Machine-learning estimates, not calculations

Compound & Theory & Remark & Work of separation [J m-2] \\
\hline
cubic NbN (100) on cubic LaMg (100) & ML-r²SCAN+rVV10 & - & 1.84 \\
cubic Rh$_2$P (100) on orthorhombic NaMgF$_3$ (101) & ML-r²SCAN+rVV10 & this method failed a lab check: work of separation & 0.92 \\
orthorhombic CuSbS$_2$ (001) on rhombohedral Cs$_2$O (0001) & ML-r²SCAN+rVV10 & - & 0.51 \\
P21/c Co2Al9(001) on Fm-3m PbF2(110) & ML-r²SCAN+rVV10 & this method failed a lab check: work of separation & 0.95 \\
cubic SrTl (110) on cubic SrSe (100) & ML-r²SCAN+rVV10 & this method failed a lab check: work of separation & 0.54 \\
cubic Mo$_3$Ga (100) on tetragonal ZnAl$_2$Se$_4$ (001) & ML-r²SCAN+rVV10 & this method failed a lab check: work of separation & 1.91 \\
tetragonal Ti$_3$Ge (101) on rhombohedral Ti$_2$O$_3$ (01-12) & ML-r²SCAN+rVV10 & - & 2.7 \\
P4/mmm MnGa(001) on Fm-3m HoS(100) & ML-r²SCAN+rVV10 & - & 1.97 \\
cubic TaIr$_3$ (111) on hexagonal Hf (0001) & ML-r²SCAN+rVV10 & - & 5.49 \\
hexagonal YCo$_5$ (0001) on orthorhombic Si$_2$N$_2$O (010) & ML-r²SCAN+rVV10 & this method failed a lab check: work of separation & 2.85 \\
rhombohedral CaPtF$_6$ (01-12) on orthorhombic ZrO$_2$ (210) & ML-r²SCAN+rVV10 & - & 1.03 \\
hexagonal MoN (11-20) on rhombohedral B$_6$O (01-12) & ML-r²SCAN+rVV10 & this method failed a lab check: work of separation & 3.91 \\
Fm-3m Au(110) on Fm-3m NbC(100) & ML-r²SCAN+rVV10 & - & 1.8 \\
P42/mnm TiO2(110) on Fm-3m KBr(110) & ML-r²SCAN+rVV10 & - & 0.61 \\
Fm-3m CdF2(110) on P63/mmc BaAgP(10-10) & ML-r²SCAN+rVV10 & - & 1.06 \\
hexagonal BaTiSi$_3$O$_9$ (0001) on hexagonal GaN (0001)A & ML-r²SCAN+rVV10 & - & 2.54 \\